Surrogate-model predictions for possibly hypothetical materials (not calculations):

With ML-r2SCAN+rVV10, we obtain for a Pbcm CaNb2O4 (010)/Pca2_1 cobalt sulfarsenide (100) stack, coincidence cell 2 (remark: this method failed a lab check) a work of separation W_sep of 1.2 J/m^2.

With ML-r²SCAN, we obtain for Al4Zn3Ni13Sn (P-43m) a formation enthalpy of -0.3 eV/atom.

Calculations on amorphous Ta42Hf39Mg19 oxide with ML-r2SCAN+rVV10 (remark: a learned potential made the glass) yield a formation energy relative to the pure elements of -3.3 eV/atom.

Calculations on tetragonal rhenium disilicide (I4/mmm) with ML-r²SCAN yield a formation enthalpy of -0.1 eV/atom.

With ML-r2SCAN+D3, we obtain for germanium-arsenic-tellurium-selenium glass (44 at.% Ge, 21 at.% As, 11 at.% Te and 24 at.% Se) (remark: a learned potential made the glass) an energy of formation (E_form) of 0.0 eV/atom.

Calculations on the tetragonal zinc germanium diphosphide (001) surface (I-42d) (from the bulk band edges) with ML-r²SCAN yield an ionisation energy of 5.5 eV.

With ML-r²SCAN, we obtain for monoclinic LiAgBeAl2S5 (P2_1) an estimated energy gap of 3.7 eV.

With ML-r2SCAN+rVV10, we obtain for orthorhombic C6H8N4 (Pna2_1) an estimated energy gap of 4.0 eV.